# Learned estimates of DFT results for known or invented materials

When WRh3 on Si(110), with segregated H is calculated with ML-r2SCAN, the interface energy is -0.65 J/m². When Al0.125Ga0.875As0.75Sb0.25/In0.6875Al0.25Ga0.0625As0.6875Sb0.3125 on In0.1875Al0.8125Sb(001) is calculated with ML-HSE06 + spin-orbit coupling (remark: this method failed a lab check), the electron barrier from the first layer into the second is 0.14 eV.